Estimates, from a fitted model

For each compound: ML-estimated Young modulus [GPa]; ML-estimated characteristic Debye temperature [kelvin]; ML-estimated bulk modulus B [GPa]; ML-estimated mean atomic volume [Å³/atom]
Dy2Ni3In5: 113, 259, 89, 19.64
Mn0.96Ni0.04B2 (R-3m, #166): 353, 826, 176, 7.91
Ti0.56Ta0.44Ni0.94: 153, 279, 179, 13.90
VMnMo: 243, 446, 192, 13.55
InAl12: 77, 383, 74, 17.54
Si4Lu6O17: 174, 429, 136, 12.59
Ti2V3C4Zr: 326, 644, 194, 11.58
Nb6.97Co6.03: 243, 399, 220, 14.27